Estimated by a model fitted to DFT

With ML-r2SCAN+rVV10, we obtain for hexagonal Hf3Al3C5 (0001)/rhombohedral NaErS2 (10-14) (remark: this method failed a lab check: work of separation) a separation work of 1.4 J/m².